Machine-learning estimates for possibly hypothetical materials (not simulated directly)

ML-r2SCAN run on tetragonal silver manganese gallium selenide AgMn₂GaSe₄ (I4̄2m, #121) finished: electronic permittivity = 6.59
ML-r2SCAN0 run on MgSiTeO5 (P-1) finished: electronic permittivity = 3.18
ML-HSE06 run on trigonal yttrium copper zinc arsenide YCuZnAs₂ (P3m1, #156) finished: electronic permittivity = 14.8
ML-r2SCAN run on orthorhombic Cs₂TiZnGa₆Se₁₃ (Fddd, #70) finished: electronic permittivity by r2SCAN = 5.61
ML-r2SCAN and r2SCAN+rVV10 run on monoclinic Zr₁₀H₂₄BrN₂NaO₅ (C2, #5) finished: electronic permittivity = 6.74
ML-HSE06 run on monoclinic YNi₂BP₂O₁₀ (P2₁/m, #11) finished: electronic permittivity = 3.17
ML-r2SCANh run on NaBi5As2Se5 (R-3m) finished: electronic permittivity = 17.7
ML-HSE06, on the structure from r2SCAN run on trigonal titanium tin oxide Ti₂SnO₆ (P321, #150) finished: electronic permittivity in HSE06 = 5.17
ML-r2SCAN run on orthorhombic CaB₂C₂ (Cmce, #64) finished: electronic permittivity = 11.0
ML-HSE06 run on triclinic C₈H₁₀CoBr₄O₆S₂ (P1̄, #2) finished: electronic permittivity = 2.95
ML-r2SCAN run on tetragonal zinc magnesium sulfide ZnMgS₂ (I4̄2d, #122) finished: electronic permittivity = 4.51
ML-r2SCAN run on La2NiSnS6 (C2/m) finished: electronic permittivity by r2SCAN = 8.8